compound & symmetry & functional & remark & result \\
\hline
SrMg30CuO32 & P4/mmm & ML-DFT-HSE06 & - & predicted electronic band gap 3.52 eV \\
triclinic BeMnSSe & P1, No. 1 & ML-GW (G0W0@r2SCAN) & - & predicted electronic band gap 3.44 eV \\
amorphous As11S89 & - & ML-DFT-HSE06 & a learned potential made the glass & predicted band gap excluding tail states 3.12 eV \\
monoclinic SiC$_6$As$_2$H$_{18}$Cl$_4$ & P2$_1$/c, No. 14 & ML-r2SCAN+rVV10 & - & effective hole mass 5.7 mₑ \\